Within ML-r2SCAN, ScTm₂YO₆ (#148) is found to have a low-frequency dielectric constant of 19.3.
Cs6Ba2ScN9Cl10 (P21/c) was studied in ML-r²SCAN and r²SCAN+rVV10, where its low-frequency dielectric constant equals 6.7.
Within ML-r²SCAN and r²SCAN+rVV10, TiLi₁₁Sb₅ (#8) is found to have a low-frequency dielectric constant of 16.8.
Na₅Ge₂Se₅ (#2) was studied in ML-r2SCAN, where its low-frequency dielectric constant equals 10.9.
Within ML-r²SCAN+U and HSE06, HoAlO₃ (holmium aluminate) (#36) is found to have a low-frequency dielectric constant of 11.4.
Within ML-PBEsol+U, Ta₃MgO₈ (#8) is found to have a low-frequency dielectric constant of 26.6.
Within ML-r²SCAN+U and HSE06, Mg30CoAlO32 (P4/mmm) is found to have a low-frequency dielectric constant of 9.7.
GaK₃O₃ (#12) was studied in ML-r²SCAN+U and HSE06, where its low-frequency dielectric constant equals 8.2.
AgInO₂ (silver indium oxide) (#166) was studied in ML-r2SCAN, where its low-frequency dielectric constant equals 8.6.
Rb2CuPdF6 (I4/mmm) was studied in ML-r2SCAN, where its low-frequency dielectric constant equals 7.2.
Within ML-PBE0, Sr2ScNbSi2O10 (P-1) is found to have a low-frequency dielectric constant of 16.0.
Mg14CoFeO16 (Pmmm) was studied in ML-r²SCAN+U and HSE06, where its low-frequency dielectric constant equals 10.2.
Fe₁₆V₃Tl₂₁S₃₂ (#62) was studied in ML-HSEsol, where its low-frequency dielectric constant equals 21.1.
Within ML-r2SCAN, Hf₄W₃Li₂Si₃O₂₄ (#1) is found to have a low-frequency dielectric constant of 15.8.
Within ML-r²SCAN+U and HSE06, NiUO3(SeO3)·H2O (P-1) is found to have a low-frequency dielectric constant of 8.3.
SnN₂F₂ (#8) was studied in ML-r²SCAN and r²SCAN+rVV10, where its low-frequency dielectric constant equals 8.4.
Within ML-r2SCAN, Ba3ZnGeWO9 (P63mc) is found to have a low-frequency dielectric constant of 19.6.
Zn₂CdCaS₄ (#121) was studied in ML-r²SCAN and r²SCAN+rVV10, where its low-frequency dielectric constant equals 8.6.
BiIn₃P₃NO₁₆ (#32) was studied in ML-r²SCANh, where its low-frequency dielectric constant equals 10.5.
Within ML-r2SCAN, PdSrBaF₆ (#41) is found to have a low-frequency dielectric constant of 7.1.
Within ML-r²SCAN+U and HSE06, Ca₃Se₂SO₉ (#225) is found to have a low-frequency dielectric constant of 15.6.
Within ML-r2SCAN, Au₂ZnF₈ (#124) is found to have a low-frequency dielectric constant of 5.00.
SrZr(PO4)2 (C2/m) was studied in ML-r²SCANh, where its low-frequency dielectric constant equals 12.1.
KSeO2F (I-42d) was studied in ML-r²SCAN+rVV10, where its low-frequency dielectric constant equals 5.96.
Within ML-r2SCAN, Ra3MgIn8O16 (P-1) is found to have a low-frequency dielectric constant of 14.5.
Within ML-r²SCAN and r²SCAN+rVV10, C₁₆H₁₇ClN₂O₃ (#2) is found to have a low-frequency dielectric constant of 4.03.
Within ML-r²SCAN+U and HSE06, NaVH₂Se₂O₆ (#14) is found to have a low-frequency dielectric constant of 8.5.
Within ML-HSE06+D3, Sb₂OSeTe (#12) is found to have a low-frequency dielectric constant of 77.
Within ML-r2SCAN, Ba₄NF₅ (#71) is found to have a low-frequency dielectric constant of 15.9.
IrInCa₃O₆ (#167) was studied in ML-PBEsol+U, where its low-frequency dielectric constant equals 15.3.
LiAlO2 (I41/amd) was studied in ML-r2SCAN, where its low-frequency dielectric constant equals 12.4.
InAl₁₀MnScLu₃O₂₄ (#2) was studied in ML-r2SCAN, where its low-frequency dielectric constant equals 13.3.